# A fitted model's guesses for real and hypothetical materials (not first-principles results)

When SrO(110) covered by Cd(0001) is calculated with ML-r2SCAN+rVV10 (remark: this method failed a lab check), the θ_c is 0 degrees. When Ta6Y4Si7Ge in Fm-3m is calculated with ML-r²SCAN, the ε″ (interband, 0.5 eV) is 57.